About these data: all values are estimated by a machine-learned model of the named method and are neither calculated nor measured. Some random noise has been added.

In the ML-estimated HSE06 description of a pair made of substitutional chromium on the titanium site and substitutional silicon on the oxygen site in anatase titania, the association energy for neutral defects (positive if bound) is 0.2 eV.
The ML-estimated HSE06 data give the association energy (positive means attraction) for neutral pair from neutral constituents for interstitial C next to interstitial W in ceria (CeO2) (Fm-3m) as 1.17 eV.
Note that the ML-estimated HSE06 pair binding energy (positive = bound) for neutral defects for a pair made of a Mn interstitial defect and F on the O site in sinoite (disilicon dinitride oxide) is 1.3 eV.
For Zr-site Ag adjacent to O-site Sb in monoclinic ZrO₂, ML-estimated HSE06 gives the binding energy (positive if they attract) (between neutral defects) as about 4.3 eV.
With exchange and correlation described by ML-estimated HSE06, the Eb for neutral pair from neutral constituents (positive means attraction) for a P–Cu defect pair (P_As–Cu_i) in B3 AlAs is about 0.4 eV.
The ML-estimated HSE06 value of the binding energy of the complex (positive means attraction) for neutral pair from neutral constituents for Bi on O's site next to interstitial Na in cubic Sc2O3 (Ia-3) is 2.8 eV.
For reference, the ML-estimated HSE06 complex binding energy (neutral pair from neutral constituents, positive if bound) for Bi at the O position complexed with an interstitial Mo atom in monoclinic gallium(III) oxide is 2.30 eV.
Modelling a complex of the Ga vacancy and Cl substituting for Sb in GaSb-I with ML-estimated HSE06, one finds that the binding energy (positive if they attract) (between neutral defects) is about 1.9 eV.
In ML-estimated HSE06, the binding energy Eb (energy released on pairing) for neutral pair from neutral constituents associated with a pair made of interstitial Ni and a Ti monovacancy (Ni_i–V_Ti) in rutile titania (P42/mnm, #136) is 6.5 eV.
At the ML-estimated HSE06 level, the binding energy (positive if they attract) (between neutral defects) for a defect pair of an As dopant on an O site and a Si dopant on an O site in quartz-type GeO$_2$ is about 1.2 eV.
Going by ML-estimated HSE06, the binding energy (positive if they attract) (between neutral defects) for the sulfur–vacancy complex (S_{i}–V_{Al}) in rhombohedral LaAlO3 should be 5.2 eV.
The ML-estimated HSE06 prediction for the Eb (neutral defects, energy released on pairing) of the Pt_i–Ba_Si complex in β-silicon nitride (P63/m) is about 6.27 eV.
In the case of Sb_O-Mo_i in cuprite cuprous oxide, the binding energy Eb (neutral pair from neutral constituents, positive if bound) from ML-estimated HSE06 is 1.81 eV.
The ML-estimated HSE06 value of the binding energy (isolated defects minus complex) for neutral defects for Co on Cd's site next to interstitial Mn in zinc-blende CdTe (F-43m) is 1.76 eV.
For a system consisting of S on O's site next to Si on Ti's site in anatase TiO2 (I41/amd), the ML-estimated HSE06 complex binding energy (energy released on pairing) for neutral defects is 0.7 eV.
